Estimated by a model fitted to DFT

Formula  Theory  Remark  Ideal work of separation [J/m²]
NbAs (001) [I4₁md]/Nb₃Sn (110) [Pm-3n]  ML-estimated r2SCAN+rVV10  -  4.72
Pm-3m CoAl(110) on Fd-3m YPt2(111)  ML-estimated r2SCAN+rVV10  -  3.42
Fm-3m K2Pt(111) on R-3m MgB9N(0001)  ML-estimated r2SCAN+rVV10  -  1.48
P63/mmc SrAgP(10-10) on R-3m CuCrO2(1-102)  ML-estimated r2SCAN+rVV10  -  0.83
RbDyS₂ (10-11) [R-3m]/SrCaSi (101) [Pnma]  ML-estimated r2SCAN+rVV10  -  0.97
YPt₃ (100) [Pm-3m]/Co₂MnSi (111) [Fm-3m]  ML-estimated r2SCAN+rVV10  -  4.29
I-4 Zr3Te(110) on Cmcm YGe(010)  ML-estimated r2SCAN+rVV10  -  2.84
Cu₃Au (110) [Pm-3m]/LaPd₃ (110) [Pm-3m]  ML-estimated r2SCAN+rVV10  -  2.96
NiSb (10-11) [P6₃/mmc]/YSi₂ (001) [I4₁/amd]  ML-estimated r2SCAN+rVV10  -  2.84
Cu₁₅Si₄ (110) [I-43d]/Pt₃Ge (112) [I4/mcm]  ML-estimated r2SCAN+rVV10  -  3.29
Pm-3m LaPd3(111) on R-3m Pt2Te3(0001)  ML-estimated r2SCAN+rVV10  -  1.48
Fd-3m PrPt2(110) on Cmcm TaB(001)  ML-estimated r2SCAN+rVV10  -  3.81
Ir₃Si (001) [I4/mcm]/Y₂BiO₂ (101) [I4/mmm]  ML-estimated r2SCAN+rVV10  -  2.27
NbSi₂ (0001) [P6₂22]/FeP₂ (010) [Pnnm]  ML-estimated r2SCAN+rVV10  this method failed a lab check: work of separation  2.68
Lu (0001) [P6₃/mmc]/PbS (100) [Fm-3m]  ML-estimated r2SCAN+rVV10  this method failed a lab check: work of separation  2.57
FeSi (110) [P2₁3]/Ba₂TiO₄ (10-1) [P2₁/c]  ML-estimated r2SCAN+rVV10  -  1.46
Pm-3m TiRe(111) on Pnma Sr2Sn(100)  ML-estimated r2SCAN+rVV10  this method failed a lab check: work of separation  1.96
ScB₁₂ (110) [Fm-3m]/CaCN₂ (01-12) [R-3m]  ML-estimated r2SCAN+rVV10  this method failed a lab check: work of separation  1.43
NdGa₂ (10-12) [P6/mmm]/SrAgP (10-10) [P6₃/mmc]  ML-estimated r2SCAN+rVV10  this method failed a lab check: work of separation  1.74
VB (010) [Cmcm]/Mo₅Si₃ (100) [I4/mcm]  ML-estimated r2SCAN+rVV10  -  4.8
YGa₂ (0001) [P6/mmm]/TiSi₂ (010) [Cmcm]  ML-estimated r2SCAN+rVV10  -  3.12
Mo₂C (101) [Pbcn]/Th (110) [Fm-3m]  ML-estimated r2SCAN+rVV10  -  3.72
Immm Nb3B4(101) on Pnnm Zr2Se(100)  ML-estimated r2SCAN+rVV10  -  2.44
Ta₂Se₃ (10-1) [P2₁/m]/Ba₂HfS₄ (001) [I4/mmm]  ML-estimated r2SCAN+rVV10  this method failed a lab check: work of separation  0.41
Pr₂O₂S (0001) [P-3m1]/SrMg₂Sb₂ (0001) [P-3m1]  ML-estimated r2SCAN+rVV10  -  0.91
K (111) [Im-3m]/BaMg₂Sb₂ (0001) [P-3m1]  ML-estimated r2SCAN+rVV10  this method failed a lab check: work of separation  0.46
BaNb₄O₆ (001) [P4/mmm]/LaPd₃ (100) [Pm-3m]  ML-estimated r2SCAN+rVV10  -  2.65
C2/m Pt3Si(110) on Pnma SrCaSi(001)  ML-estimated r2SCAN+rVV10  this method failed a lab check: work of separation  2.59
Zr₉S₂ (001) [I4₁/amd]/Tc (0001) [P6₃/mmc]  ML-estimated r2SCAN+rVV10  -  4.19
Fm-3m Rh(110) on P4/mmm TiAl(001)  ML-estimated r2SCAN+rVV10  -  5.99
YSi₂ (103) [I4₁/amd]/TaN (11-20) [P-62m]  ML-estimated r2SCAN+rVV10  -  1.94
Pm-3m Sc3InN(100) on Pm-3m ZrRh3(100)  ML-estimated r2SCAN+rVV10  -  4.27